Estimated by a model fitted to DFT

Compound; Functional; Remark; Work of separation [J/m²]
Rh(111) [Fm-3m]/Sc2S3(001) [Fddd] stack; ML-predicted r2SCAN+rVV10; this method failed a lab check: work of separation; 1.8
RuAl(110) deposited on TaC(110); ML-predicted r2SCAN+rVV10; this method has passed no lab check, and failed one on pairs that react; 4.53
P63/mcm Ti5Si3(10-10) on Fm-3m ThN(100); ML-predicted r2SCAN+rVV10; -; 2.85
Pt2B(0001) [P6_3/mmc]/NiO(100) [Fm-3m] stack; ML-predicted r2SCAN+rVV10; this method failed a lab check: work of separation; 1.46
C2/m NbTe2(20-1) on Cmcm ZrSi(001); ML-predicted r2SCAN+rVV10; -; 1.13
Cs2TeBr6(100) [Fm-3m]/BaTiO3(100) [Amm2] stack; ML-predicted r2SCAN+rVV10; -; 0.21
Fd-3m NdMg2(111) on Fm-3m Pd(111); ML-predicted r2SCAN+rVV10; -; 3.91
Sr3P4(010) [Fdd2]/GeSe(100) [Pnma] stack; ML-predicted r2SCAN+rVV10; -; 0.61